A fitted model's guesses for materials that may not exist.

- triclinic SnGeO2F4 (P-1), (100) surface plane: ML-r2SCAN ionisation energy 9.5 eV
- orthorhombic perovskite-structured NaTaO3(120)–Rh(111) interface: ML-r2SCAN+rVV10 with HSE06 band edges n-type SBH 0.7 eV
- tetragonal lead titanium oxide (P4mm), Ni-on-Pb substitution (Ni_Pb): ML-r2SCAN with HSE06 band edges (remark: further charges may be stable) (1+/0) defect level above the top of the valence band 0.4 eV
- tetragonal LaMnPtGa2 (I-4m2): ML-r2SCAN plasma energy 3.1 eV
- GeIr2O6 (Pnnm), (010) surface: ML-r2SCAN specific surface energy 1.5 J/m²
- film of Cu3Sn(100) (Pmmn) on Ba3As14(001) (P2_1/c): ML-r2SCAN+rVV10 (remark: this method failed a lab check) work of separation per unit area 0.7 J/m²
- amorphous N69Ga26B5 oxynitride with 63% N: ML-r2SCAN with HSE06's shift (remark: a learned potential made the glass; this method failed a lab check) estimated Tauc gap 4.3 eV
- C2/m MgV2O6(001) on F-43m ZnSe(110): ML-r2SCAN+rVV10 (remark: this method failed a lab check) work of separation per unit area 0.3 J/m²
- rhombohedral Li2Ho3Cd3AgP6 (R-3m): ML-r2SCAN+rVV10 mean κ_lat at room temperature with no phonon–isotope scattering (r2SCAN phonon BTE) 2.2 W m-1 K-1
- amorphous (TiO2)0.75(WO3)0.13(ZrO2)0.12: ML-r2SCAN (remark: a learned potential made the glass) static relative permittivity ε_r 27
- Al0.6875Ga0.3125Sb/InP on Al0.9375Ga0.0625As(001): ML-HSE06 + spin-orbit coupling (remark: this method failed a lab check) valence band discontinuity ΔE_v (positive if higher in Al0.6875Ga0.3125Sb) 1.1 eV
- amorphous Ge12Sb7Te81 (at.%): ML-r2SCAN+rVV10 (remark: a learned potential made the glass) volumetric mass density 5.6 g/cc